Task: estimate the ML-r2SCAN+rVV10 with HSE06 band edges result for the GeTe(100) (Fm-3m)/SiC(100) (F-43m) heterojunction, lattice match 2.
Answer: valence band offset (GeTe relative to SiC) 2.09 eV

Q: What does ML-DFT-r2SCAN give for Mo3FeC (P212121)?
A: The G-modulus is 109 GPa.

Q: What does ML-r2SCAN+U give for Ca2CrAsO6 (#159)?
A: The electron effective mass m* is 0.93 m₀.

Task: estimate the ML-r2SCAN with HSE06 band edges result for Ag3Sn on β-Ga2O3(001) (remark: this method failed a lab check).
Answer: electron barrier height 1.05 eV

Task: estimate the ML-r2SCAN+U and HSE06 result for Sr6Cr3Mo2AuO18 (#164).
Answer: high-frequency dielectric constant 5.60

Q: What does ML-DFT-r2SCAN give for Mo4O11 (#7)?
A: The bulk modulus B is 63 GPa.

Q: What does ML-r2SCAN with hybrid band edges give for the a-Be0.9Hf0.1O1.1–4H-SiC interface (remark: a learned potential made the glass; this method failed a lab check)?
A: The electron tunneling barrier is 1.82 eV.

Q: What does ML-RPBE give for a (02-21)-oriented Ta3Ni3PtAlSn4 surface (#160)?
A: The hydrogen adsorption energy calculated with the RPBE functional is -0.74 eV.

Q: What does ML-HSE06 on a learned potential's paths give for Cs vacancy diffusion in CsVO3 (#148) (ion charge: 1, path: the easiest)?
A: The diffusion energy barrier is 0.49 eV.

Task: estimate the ML-DFT-HSE06 result for a (130)-oriented C16H13NO5S2Se surface (#4) (from the bulk band edges).
Answer: ionization energy 6.27 eV

Task: estimate the ML-r2SCAN with hybrid band edges result for the a-Hf0.6Mg0.4O1.6–Si interface (remark: a learned potential made the glass; this method failed a lab check).
Answer: electron tunneling barrier 1.67 eV

Task: estimate the ML-r2SCAN+rVV10 result for Ca3La6CN2 (P-3m1).
Answer: bulk modulus B 31.9 GPa